Surrogate-model predictions

## 4H-carborundum [P63mc], diffusion of interstitial W, q = +1
ML-r²SCAN results
migration barrier: 2.04 eV

## monoclinic hafnium(IV) oxide, defect pair of an interstitial H atom and an interstitial Ni atom
ML-estimated HSE results
pair binding energy for E_F = E_v + E_g/2 (energy cost of separating the pair): -0.12 eV